Estimated by a model fitted to DFT

{"formula": "cubic LiAlSi(110) grown on monoclinic MgMoO4(110)", "xc": "ML-r2SCAN+rVV10", "work of separation [J/m²]": 0.5}
{"formula": "P21/m ZrSe3(001) on P21/c SrNb2O6(010)", "xc": "ML-r2SCAN+rVV10", "work of separation [J/m²]": 0.34}
{"formula": "cubic NbC(100) grown on hexagonal Ho(0001)", "xc": "ML-r2SCAN+rVV10", "work of separation [J/m²]": 2.95}
{"formula": "Pm-3m VRh3(111) on Fm-3m NaI(100)", "xc": "ML-r2SCAN+rVV10", "remark": "this method failed a lab check: work of separation", "work of separation [J/m²]": 0.74}
{"formula": "monoclinic TaSb2(001) grown on cubic NiMnSb(111)", "xc": "ML-r2SCAN+rVV10", "work of separation [J/m²]": 2.83}
{"formula": "R-3m B6O(01-12) on Fm-3m KF(100)", "xc": "ML-r2SCAN+rVV10", "work of separation [J/m²]": 0.86}
{"formula": "cubic Nb(111) grown on cubic Al(111)", "xc": "ML-r2SCAN+rVV10", "work of separation [J/m²]": 3.5}
{"formula": "trigonal Ni2In3(10-10) grown on trigonal Ag2BaS2(10-11)", "xc": "ML-r2SCAN+rVV10", "remark": "this method failed a lab check: work of separation", "work of separation [J/m²]": 1.06}
{"formula": "R-3c GaF3(01-12) on Pmc21 AlInN2(010) [wurtzite (10-10)]", "xc": "ML-r2SCAN+rVV10", "work of separation [J/m²]": 1.18}
{"formula": "cubic Pt(110) grown on tetragonal BiOCl(001)", "xc": "ML-r2SCAN+rVV10", "remark": "this method failed a lab check: work of separation", "work of separation [J/m²]": 0.72}
{"formula": "rhombohedral Zr3O(10-11) grown on tetragonal BiOCl(001)", "xc": "ML-r2SCAN+rVV10", "remark": "this method failed a lab check: work of separation", "work of separation [J/m²]": 1.02}
{"formula": "cubic Al(100) grown on cubic V(110)", "xc": "ML-r2SCAN+rVV10", "work of separation [J/m²]": 3.98}